Machine-learning estimates for known or invented materials (not simulated directly)

Q: What does ML-r2SCAN+rVV10 with HSE06 band edges give for the cubic Cr(111)/cubic Xe(111) interface (remark: this method failed a lab check)?
A: The n-type Schottky barrier is 2.05 eV.

Q: What does ML-r2SCAN+rVV10 with HSE06 band edges give for Im-3m W(100) on F-43m AlSb(111)B (remark: this method failed a lab check)?
A: The n-type Schottky barrier is 1.06 eV.

Q: What does ML-r2SCAN with HSE06 band edges give for the ScB<sub>2</sub>/GaSb(001) contact (remark: this method failed a lab check)?
A: The n-type Schottky barrier is 0.34 eV.

Q: What does ML-r²SCAN give for orthorhombic HgCdBe<sub>3</sub>Se<sub>5</sub> (#20)?
A: The m<sub>h</sub>* is 0.79 m_0.

Task: estimate the ML-r²SCAN result for orthorhombic Al<sub>2</sub>Cu<sub>6</sub>Re<sub>3</sub>Pt (#65).
Answer: estimated E<sub>g</sub> 0.00 eV

Q: What does ML-r2SCAN with HSE06 band edges give for Co at the C position in monoclinic H<sub>27</sub>C<sub>15</sub>N<sub>9</sub>O<sub>5</sub> (#5) (in the growth that favours it most) (remark: further charges may be stable)?
A: The defect formation energy E^f for a mid-gap Fermi level is 2.70 eV.

Q: What does ML-r2SCAN with HSE06 band edges give for Co at the Hf position in triclinic HfZrO<sub>4</sub> (#2) (remark: further charges may be stable)?
A: The (+1/0) charge transition level above the VBM is 0.90 eV.

Task: estimate the ML-r²SCAN result for a-SiO<sub>2</sub>/(Sc,Lu)O<sub>x</sub>/a-HfO<sub>2</sub> (Sc:Lu = 75:25 in the interlayer) (remark: a learned potential made the glass; this method failed a lab check; the HfO2 is largely crystalline).
Answer: V<sub>t</sub> shift -0.145 V